A fitted model's guesses for possibly hypothetical materials (not simulated directly)

1. ZrYAsS5 (space group Pna21): ML-optB88-vdW predicted E_g 1.16 eV
2. AuBiSeCl4 (space group P-1): ML-r2SCAN+rVV10 predicted E_g 1.41 eV
3. Sn3Zr13B2N9 (space group P-3m1): ML-r²SCAN predicted E_g 0.00 eV
4. PdLi3O4 (space group P2/c): ML-r²SCAN predicted E_g 0.00 eV
5. SrAl12P6Ru2Se14 (space group Cm): ML-r2SCAN+rVV10 predicted E_g 0.75 eV
6. Sc3NbN4 (space group P3m1): ML-r²SCAN predicted E_g 0.00 eV
7. In3Ce2Sb3 (space group P4mm): ML-r²SCAN predicted E_g 0.00 eV
8. Au2ZnY2 (space group P63/mcm): ML-r²SCAN predicted E_g 0.00 eV
9. C32H40Te2O4 (space group P1): ML-r2SCAN+rVV10 predicted E_g 3.10 eV
10. MoTaRhO7 (space group P-1): ML-r2SCAN+rVV10 predicted E_g 0.75 eV
11. RbBa3TaO6 (space group R-3c): ML-r²SCAN predicted E_g 3.91 eV
12. Zn4NaSb3 (space group P63/mmc): ML-r2SCAN+rVV10 predicted E_g 0.00 eV
13. Ga2Cu2MgCa (space group P-3m1): ML-r2SCAN+rVV10 predicted E_g 0.00 eV
14. Zn3MnTi7Sr4N15 (space group Cm): ML-r²SCAN predicted E_g 0.37 eV
15. MgCa2BaSi2O8 (space group P-3m1): ML-r²SCAN predicted E_g 5.79 eV
16. Ca6FeCrN6 (space group R3): ML-r²SCAN predicted E_g 0.40 eV